Output of a DFT surrogate (not first-principles results):

Ba7SrAu3 (No. 8)
functional: ML-DFT (r2SCAN)
plasma frequency: 1.56 eV

Sr8Y7Mg39Rh (No. 216)
functional: ML-DFT (r2SCAN)
plasma frequency: 2.11 eV

Sr6Mg3Ag (No. 11)
functional: ML-DFT (r2SCAN)
plasma frequency: 2.03 eV

Ti4FeC3 (Pmma)
functional: ML-DFT (r2SCAN)
plasma frequency: 2.48 eV

Ba8Hf3Al4Ag2Pt19 (No. 166)
functional: ML-DFT (r2SCAN)
plasma frequency: 2.55 eV

Zr2Zn4Cu2NiIr2 (No. 65)
functional: ML-DFT (r2SCAN)
plasma frequency: 3.89 eV

AgIrAs6 (No. 12)
functional: ML-DFT (r2SCAN)
plasma frequency: 1.39 eV

Ba2PdInO6 (No. 225)
functional: ML-DFT (r2SCAN)
plasma frequency: 1.60 eV

Ba2CaPd4Sb3 (P-4m2)
functional: ML-r2SCAN+rVV10
plasma frequency: 3.04 eV

CaAu2Zn5 (No. 71)
functional: ML-DFT (r2SCAN)
plasma frequency: 6.21 eV

MgSc6Se2S3 (No. 99)
functional: ML-DFT (r2SCAN)
plasma frequency: 2.87 eV

MgPt3B (No. 166)
functional: ML-DFT (r2SCAN)
plasma frequency: 4.20 eV

La2Al3In4 (Cmce)
functional: ML-DFT (r2SCAN)
plasma frequency: 3.24 eV

Sc4Fe3Ge (No. 47)
functional: ML-DFT (r2SCAN)
plasma frequency: 3.62 eV

Ti8C2N (No. 12)
functional: ML-DFT (r2SCAN)
plasma frequency: 2.24 eV

Ba3Au4Pd7 (No. 13)
functional: ML-DFT (r2SCAN)
plasma frequency: 2.67 eV

Ag2ZnIn (No. 99)
functional: ML-DFT (r2SCAN)
plasma frequency: 7.81 eV

TaV6FeB6 (No. 189)
functional: ML-DFT (r2SCAN)
plasma frequency: 2.51 eV

Mg3Mn5Cu16SiRh15 (No. 123)
functional: ML-DFT (r2SCAN)
plasma frequency: 3.68 eV

HfTiB4 (No. 191)
functional: ML-DFT (r2SCAN)
plasma energy in r2SCAN: 4.28 eV

ScRhPtCu (No. 47)
functional: ML-DFT (r2SCAN)
plasma frequency: 4.61 eV

ScRu2GaO (Cmcm)
functional: ML-DFT (r2SCAN)
plasma frequency: 3.68 eV

Th5Pt4Cd (Pbam)
functional: ML-DFT (r2SCAN)
plasma frequency: 3.21 eV

EuPd6Zn5 (No. 65)
functional: ML-DFT (r2SCAN)
plasma frequency: 4.00 eV

Eu3Rh8Ru6 (No. 69)
functional: ML-DFT (r2SCAN)
plasma frequency: 3.56 eV

Sr2Ni2P2Ir2Rh (No. 65)
functional: ML-r2SCAN+rVV10
plasma frequency: 3.21 eV

NbPd3Pt (No. 63)
functional: ML-DFT (r2SCAN)
plasma frequency: 3.58 eV

Ti10Ga3As3 (No. 189)
functional: ML-DFT (r2SCAN)
plasma frequency: 2.18 eV

Ti2VPd9 (P4/mmm)
functional: ML-DFT (r2SCAN)
plasma frequency: 2.48 eV

Co3SnGe2 (No. 97)
functional: ML-DFT (r2SCAN)
plasma frequency: 3.06 eV

TaPt3 (No. 194)
functional: ML-DFT (r2SCAN)
plasma frequency: 3.24 eV

AgTi5Te10 (No. 2)
functional: ML-DFT (r2SCAN)
plasma frequency: 1.76 eV